Estimated by a model fitted to DFT

Calculations on Nb2GaC(0001) (P63/mmc) on a MgBr2(0001) (P-3m1) substrate with surrogate r²SCAN+rVV10 (remark: this method failed a lab check: work of separation) yield a work of separation of 0.27 J/m^2. With surrogate r²SCAN+rVV10, we obtain for P63/mmc Dy(0001) on P6/mmm LaZn5(10-10) a work of separation of 2.57 J/m^2. With surrogate r²SCAN+rVV10, we obtain for LiTl(110) (Pm-3m) on an InAs(110) (F-43m) substrate (remark: this method failed a lab check: work of separation) a work of separation of 0.97 J/m^2. With surrogate r²SCAN+rVV10, we obtain for Nb4N5(100) (I4/m) on an Er(0001) (P63/mmc) substrate a work of separation of 3.66 J/m^2. With surrogate r²SCAN+rVV10, we obtain for Zr2Si(101) (I4/mcm) on a Mg2NF(100) (I41/amd) substrate (remark: this method failed a lab check: work of separation) a work of separation of 1.57 J/m^2. With surrogate r²SCAN+rVV10, we obtain for Li3N(11-20) (P6/mmm) on a Cu2MgSiSe4(010) (Pmn21) substrate a work of separation of 1.47 J/m^2. Calculations on TbMg(110) (Pm-3m) on a RbLaSe2(10-14) (R-3m) substrate with surrogate r²SCAN+rVV10 (remark: this method failed a lab check: work of separation) yield a work of separation of 0.7 J/m^2. Calculations on TiSi(210) (Pnma) on a PdCoO2(01-15) (R-3m) substrate with surrogate r²SCAN+rVV10 yield a work of separation of 3.16 J/m^2. Calculations on Cu(001) on TiO2(001) (anatase structure) with surrogate r²SCAN+rVV10 (remark: this method failed a lab check: a work of adhesion's change between two substrates) yield a work of separation of 1.12 J/m^2. With surrogate r²SCAN+rVV10, we obtain for PrPt2(110) (Fd-3m) on an Ag5SbS4(010) (Cmc21) substrate (remark: this method failed a lab check: work of separation) a work of separation of 2.1 J/m^2. With surrogate r²SCAN+rVV10, we obtain for CoSi2(111) (Fm-3m) on a Li3P(0001) (P63/mmc) substrate (remark: this method failed a lab check: work of separation) a work of separation of 0.92 J/m^2. With surrogate r²SCAN+rVV10, we obtain for MgPd(100) (Pm-3m) on a TaNi3(100) (Pmmn) substrate a work of separation of 3.67 J/m^2. With surrogate r²SCAN+rVV10, we obtain for VP(10-10) (P63/mmc) on a 6H SiC(10-10) substrate (remark: this method failed a lab check: work of separation) a work of separation of 2.34 J/m^2. Calculations on BiVO4(010) (C2/c) on a HfO2(010) (Pbca) substrate with surrogate r²SCAN+rVV10 yield a work of separation of 2.49 J/m^2. Calculations on YSi(111) (Cmcm) on an AgYTe2(100) (P-421m) substrate with surrogate r²SCAN+rVV10 (remark: this method failed a lab check: work of separation) yield a work of separation of 0.96 J/m^2. With surrogate r²SCAN+rVV10, we obtain for Fe(110) deposited on C54-structured TiSi2(111) (remark: this method has passed no lab check, and failed one on pairs that react) a work of separation of 4.06 J/m^2. Calculations on WP2(010) (Cmc21) on a TiSi2(001) (Fddd) substrate with surrogate r²SCAN+rVV10 yield a work of separation of 2 J/m^2. With surrogate r²SCAN+rVV10, we obtain for NaLuS2(0001) (R-3m) on a GaAs(111)A (F-43m) substrate a work of separation of 0.62 J/m^2. With surrogate r²SCAN+rVV10, we obtain for R-3c NdAlO3(10-11) on P42/mnm MgF2(101) a work of separation of 1.24 J/m^2. Calculations on Pm-3n Nb3Au(100) on Pm-3n V3Si(100) with surrogate r²SCAN+rVV10 yield a work of separation of 4.3 J/m^2. Calculations on Ba3Nb2O8(0001) (R-3m) on a 6H SiC(0001)A substrate with surrogate r²SCAN+rVV10 yield a work of separation of 2.29 J/m^2. Calculations on F-43m BeSe(100) on 4H SiC(11-20) with surrogate r²SCAN+rVV10 yield a work of separation of 1.84 J/m^2. Calculations on Ti2GaN(0001) (P63/mmc) on an Au(110) (Fm-3m) substrate with surrogate r²SCAN+rVV10 yield a work of separation of 4.22 J/m^2. With surrogate r²SCAN+rVV10, we obtain for Pb(111) deposited on NbC(001) (remark: this method has passed no lab check, and failed one on pairs that react) a work of separation of 0.95 J/m^2.